* Ru2CuSn (Ama2): ML-DFT (r2SCAN) K0 209 GPa
* Fe6BSbO10 (P-1): ML-r2SCAN+U K0 124 GPa
* Ni16TiSi15O48 (P1): ML-r2SCAN+U K0 116 GPa
* CuSi2Sb3 (C2/m): ML-DFT (r2SCAN) K0 52 GPa